compound  space group  functional  remark  result
monolayer MoSe2 on Tl(10-10)  -  ML-r2SCAN+rVV10  -  Wad (unrelaxed) 0.43 J/m2
Cs2KYbCl6  Fm-3m  ML-r2SCAN+rVV10  -  effective mass of a hole (m*h) 5.5 m_0
GaSb/In0.125Ga0.875As0.3125Sb0.6875 heterojunction, strained to InP (001)  -  ML-HSE06+SOC  this method failed a lab check  valence band lineup (GaSb measured from In0.125Ga0.875As0.3125Sb0.6875) 0.21 eV
Ru(0001) coating on B-terminated MoB2(0001)  -  ML-r2SCAN+rVV10  this method failed a lab check  ideal work of separation (W_sep) 4.69 J/m2